Surrogate-model predictions

The complex formed by P replacing Si and interstitial Co in 4H-carborundum was studied in ML-predicted HSE06, where its binding energy (positive if they attract) (P_Si(+1) + Co_i(+1) → P_Si–Co_i(+2)) equals -0.53 eV.
F on O's site next to Ti on Ge's site in alpha-quartz GeO2 (P3121) was studied in ML-predicted HSE06 (remark: shallow levels aren't counted), where its transition level above valence band (+1/-1) equals 4.29 eV.
The complex formed by interstitial Cu and interstitial H in alpha-aluminum(III) oxide (R-3c) was studied in ML-estimated HSE06, where its binding energy (positive if they attract) (Cu_i(+1) + H_i(-1) → Cu_i–H_i(0)) equals 1.27 eV.
Within estimated HSE06, the complex formed by N replacing O and interstitial Ni in monoclinic hafnium(IV) oxide is found to have a binding energy (positive if they attract) (N_O(-1) + Ni_i(-2) → N_O–Ni_i(-3)) of -0.04 eV.
The complex formed by Mo replacing Zr and interstitial N in monoclinic zirconium(IV) oxide (P2$_{1}$/c) was studied in ML-predicted HSE06, where its binding energy (positive if they attract) (between neutral defects) equals 1.67 eV.
Within ML-predicted r2SCAN, Mn$_{i}$ migration in diamond-cubic germanium (net charge 0) is found to have a migration barrier of 0.31 eV.
Within ML-HSE06, Be on Ga's site next to Br on O's site in β-Ga2O3 (C2/m) (remark: shallow levels aren't counted) is found to have a transition level above valence band (+2/+1) of 0.46 eV.
Within estimated HSE06, Sn on W's site next to a vacancy of W in 2H-WSe2 (P63/mmc) is found to have a binding energy (positive if they attract) (Sn_W(-1) + v_W(-1) → Sn_W–v_W(-2)) of 0.71 eV.
The complex formed by Cd replacing Al and Hf replacing Al in wurtzite aluminium nitride was studied in ML-predicted HSE06, where its binding energy (positive if they attract) (Cd_Al(-1) + Hf_Al(0) → Cd_Al–Hf_Al(-1)) equals 0.23 eV.
Within estimated HSE06, the complex formed by Li replacing In and interstitial H in c-diindium trioxide (remark: shallow levels aren't counted) is found to have a transition level below conduction band (+1/0) of 1.9 eV.
The complex formed by B replacing Ga and Zr replacing Ga in wurtzite gallium mononitride (P6$_{3}$mc) was studied in estimated HSE06, where its binding energy (positive if they attract) (Fermi level at the conduction band's bottom) equals 0.16 eV.
The complex formed by P replacing O and Sn replacing Si in alpha-quartz silicon(IV) oxide (P3$_{2}$21) was studied in estimated HSE06, where its binding energy (positive if they attract) (P_O(0) + Sn_Si(0) → P_O–Sn_Si(0)) equals 1.01 eV.
The complex formed by Sc replacing Zr and Ti replacing Hf in ordered Hf$_{0.5}$Zr$_{0.5}$O$_{2}$ (Pc) (an ordered alloy) was studied in ML-predicted HSE06 (remark: shallow levels aren't counted), where its transition level above valence band (0/-1) equals 0.77 eV.